Surrogate-model predictions

When cubic KZnF3 (110)/hexagonal InGaO3 (11-20) is calculated with ML-estimated r2SCAN+rVV10, the work of separation is 1.2 J/m².
When Os(0001) on HfSiO4(100) (zircon structure) is calculated with ML-estimated r2SCAN+rVV10 (remark: this method failed a lab check: a work of adhesion's change between two substrates), the work of separation is 1.1 J/m².
We ran ML-estimated r2SCAN+rVV10 on tetragonal Sn (101)/orthorhombic TlI (010) (remark: this method failed a lab check: work of separation) and found that its work of separation is 0.4 J/m².
We ran ML-estimated r2SCAN+rVV10 on trigonal Ta2C (10-10)/tetragonal TaMoN (001) and found that its work of separation is 3.7 J/m².
When orthorhombic CaAg (001)/cubic MgS (100) is calculated with ML-estimated r2SCAN+rVV10 (remark: this method failed a lab check: work of separation), the work of separation is 0.8 J/m².
When tetragonal V5Si3 (100)/TaN (10-10) (P-6m2) is calculated with ML-estimated r2SCAN+rVV10, the work of separation is 3.7 J/m².
We ran ML-estimated r2SCAN+rVV10 on monoclinic HfTe3 (001)/fcc Pt (100) and found that its work of separation is 1.9 J/m².
When cubic RuAl (110)/tetragonal SrS2 (001) is calculated with ML-estimated r2SCAN+rVV10 (remark: this method failed a lab check: work of separation), the work of separation is 2.7 J/m².
When Fd-3m NdPt2(110) on P63mc GaN(11-20) is calculated with ML-estimated r2SCAN+rVV10 (remark: this method failed a lab check: work of separation), the work of separation is 2.3 J/m².
When cubic Ca (110)/WC-type MoP (10-10) is calculated with ML-estimated r2SCAN+rVV10, the work of separation is 2.9 J/m².
When bcc V (110)/tetragonal NbPd3 (001) is calculated with ML-estimated r2SCAN+rVV10, the work of separation is 5 J/m².
We ran ML-estimated r2SCAN+rVV10 on cubic CsPbCl3 (100)/trigonal Nd2O2Se (01-11) and found that its work of separation is 0.6 J/m².